Machine-learning estimates, not calculations

When Ge on Hf's site next to Lu on Hf's site in HfZrO4 in Pc (an ordered alloy) is calculated with ML-HSE06 hybrid DFT, the binding energy (positive if they attract) (Fermi level at the host's own trapped hole's level) is 0.22 eV.
When the (C_i + Zr_Ga) complex in zinc blende GaAs in F-43m, No. 216 is calculated with estimated HSE06 hybrid DFT, the binding energy (positive if they attract) (between neutral defects) is 1.07 eV.
When the (Zr_O + Ga_Zr) complex in monoclinic ZrO2 in P2_1/c, No. 14 is calculated with ML-estimated HSE06 hybrid DFT, the binding energy (positive if they attract) (Ga_Zr(-1) + Zr_O(-2) → Ga_Zr–Zr_O(-3)) is 1.75 eV.
When Sn on B's site next to interstitial B in BN in F-43m is calculated with surrogate HSE06 hybrid DFT, the binding energy (positive if they attract) (between neutral defects) is 3.31 eV.
When the (Ta_Al + Cd_Al) complex in θ-Al2O3 is calculated with estimated HSE06 hybrid DFT, the binding energy (positive if they attract) (Cd_Al(0) + Ta_Al(+2) → Cd_Al–Ta_Al(+2)) is 0.25 eV.
When the (Sr_Si + C_O) complex in α-quartz SiO2 in P3_221, No. 154 is calculated with ML-estimated HSE06 hybrid DFT, the binding energy (positive if they attract) (Fermi level at mid-gap) is 2.67 eV.
When the (Fe_i + Cl_i) complex in c-Si is calculated with ML-predicted HSE06 hybrid DFT, the binding energy (positive if they attract) (between neutral defects) is 0.7 eV.
When the (N_C + Mg_C) complex in 4H-SiC in P6_3mc, No. 186 is calculated with ML-estimated HSE06 hybrid DFT, the binding energy (positive if they attract) (between neutral defects) is 2.73 eV.